Machine-learning estimates for materials that may not exist (not calculations):

[ML-r2SCAN+rVV10 with HSE06 band edges] C6H12O (space group Pc), P on C's site (remark: further charges may be stable): E(0/-) - E_VBM = 4.62 eV
[ML-DD-RSH-CAM] InAlTe3 (space group Cc), Si on Al's site (remark: further charges may be stable): E(0/-) - E_VBM = 1.41 eV
[ML-DD-RSH-CAM] MgCdS2 (space group P-4m2), Cd on S's site (remark: further charges may be stable): E(0/-) - E_VBM = 3.87 eV
[ML-DD-RSH-CAM] Sc2ZrO5 (space group Pnma), Pb on O's site (remark: further charges may be stable): E(0/-) - E_VBM = 4.18 eV